Task: estimate the ML-r2SCAN+rVV10 with HSE06 band edges result for the orthorhombic thorium disulfide (001)/orthorhombic magnesium dititanate (001) interface.
Answer: valence band offset ΔE_v (positive if lower in the substrate) 2.47 eV

Q: What does ML-r2SCAN+rVV10 give for silver(111) in contact with B-type pentoxide-type niobium pentoxide (110) (remark: this method failed a lab check)?
A: The work of separation is 0.74 J/m².

Q: What does ML-r2SCAN meta-GGA give for the silver/β-Ga₂O₃(001) metal-semiconductor junction?
A: The interface energy per unit area is 1.77 J/m².

Q: What does ML-r2SCAN meta-GGA give for Cr-doped Pt at 450 K?
A: The ΔG_seg at grain boundaries is 0.06 eV.

Task: estimate the ML-r2SCAN+rVV10 result for Zr₀.₉₄Si₀.₀₆OxNy glass (N/(N+O) = 0.58) (remark: a learned potential made the glass).
Answer: energy of formation from the elements -2.43 eV per atom

Q: What does ML-HSE06 hybrid DFT give for orthorhombic AgMgPS₄ (space group Pna2₁)?
A: The optical dielectric constant is 4.77.

Task: estimate the ML-r2SCAN meta-GGA result for cubic (H₃O)₂CsAlF₆ (space group Pa3̄) (remark: without LO-TO splitting).
Answer: top zone-centre optical mode 3135 cm^-1

Task: estimate the ML-r2SCAN+rVV10 result for rhombohedral GeCd₃Te₆ (space group R3).
Answer: estimated bandgap energy 0.09 eV